Output of a DFT surrogate for possibly hypothetical materials.

With ML-r²SCAN+rVV10, we obtain for R-3m RbHoS2(10-14) on P-3m1 ZrS2(0001) (remark: this method failed a lab check) an ideal work of separation (W<sub>sep</sub>) of 0.3 J m⁻².
Calculations on TaS<sub>2</sub> (0001) on top of AlInP<sub>2</sub> (100) [zincblende (110)] with ML-r²SCAN+rVV10 (remark: this method failed a lab check) yield an ideal work of separation (W<sub>sep</sub>) of 0.4 J m⁻².
With ML-r²SCAN+rVV10, we obtain for PdCu<sub>3</sub> (111) on top of TiAl (101), lattice match 2 (remark: this method failed a lab check) an ideal work of separation (W<sub>sep</sub>) of 3.9 J m⁻².
With ML-r²SCAN+rVV10, we obtain for Fm-3m KCl(100) on Fm-3m Ba2MgWO6(100) (remark: this method failed a lab check) an ideal work of separation (W<sub>sep</sub>) of 0.9 J m⁻².
Calculations on Ta<sub>2</sub>C (10-10) on top of Sc<sub>2</sub>Si<sub>2</sub>O<sub>7</sub> (010) with ML-r²SCAN+rVV10 (remark: this method failed a lab check) yield an ideal work of separation (W<sub>sep</sub>) of 2.4 J m⁻².
With ML-r²SCAN+rVV10, we obtain for ThN (100) on top of CaMg<sub>2</sub>As<sub>2</sub> (0001) (remark: this method failed a lab check) an ideal work of separation (W<sub>sep</sub>) of 1.1 J m⁻².
Calculations on Pnna BiTaO4(010) on Pnma GdScO3(001) with ML-r²SCAN+rVV10 (remark: this method failed a lab check) yield an ideal work of separation (W<sub>sep</sub>) of 1.1 J m⁻².
With ML-r²SCAN+rVV10, we obtain for P63/mmc Tl(10-10) on P42/nmc HfO2(100) (remark: this method failed a lab check) an ideal work of separation (W<sub>sep</sub>) of 0.6 J m⁻².
Calculations on Cmmm Nb5B6(010) on R-3m B6P(10-11) with ML-r²SCAN+rVV10 (remark: this method failed a lab check) yield an ideal work of separation (W<sub>sep</sub>) of 4.4 J m⁻².
With ML-r²SCAN+rVV10, we obtain for I41md NbP(001) on I-4 Ni3P(110) (remark: this method failed a lab check) an ideal work of separation (W<sub>sep</sub>) of 4.0 J m⁻².
Calculations on hexagonal Si<sub>3</sub>N<sub>4</sub> (10-10) on top of SiO<sub>2</sub> (101) (I-42d) with ML-r²SCAN+rVV10 (remark: this method failed a lab check) yield an ideal work of separation (W<sub>sep</sub>) of 3.0 J m⁻².
Calculations on FeRh (100) on top of Bi<sub>2</sub>MgO<sub>6</sub> (100) with ML-r²SCAN+rVV10 (remark: this method failed a lab check) yield an ideal work of separation (W<sub>sep</sub>) of 4.5 J m⁻².